# Machine-learning estimates for known or invented materials (not calculations)

[ML-r2SCAN with HSE06's shift] amorphous WAlZrOxNy (W:Al:Zr = 81:15:4, O:N = 75:25) (remark: a learned potential made the glass; this method failed a lab check): estimated optical band gap (Tauc) = 3.38 eV
[ML-r2SCAN+rVV10 with HSE06 band edges] orthorhombic ScAlN₂(010) [wurtzite (10-10)] with a fcc Pt(100) overlayer (remark: this method failed a lab check): Schottky barrier Φn = 2.67 eV